These notes report only estimates from a machine-learned model of what the named methods would give, not calculations or measurements. Some random noise has been added.

For reference, the estimated HSE06 incremental interstitial binding energy for an extra Au atom between lattice sites attached to the vacancy-dopant cluster As2V in germanium (remark: all defects neutral) is about 4.1 eV.
Applied to a complex of the Sb-on-Ge substitution and Mn at a site normally held by Ge at nearest-neighbour separation in Ge (Fd-3m), estimated HSE06 gives the association energy (energy released on pairing, with all species neutral) as 1.2 eV.
This section concerns one Pt atom in an interstitial position in the first coordination shell of one Re atom in place of a host Si atom in silicon, whose binding energy (neutral pair relative to its separate neutral parts, positive if bound) in estimated HSE06 is about 2.9 eV.
Here the total binding energy for the vacancy-dopant cluster Ga3TeV in silicon (remark: all defects neutral) is given by estimated HSE06 as 6.93 eV.
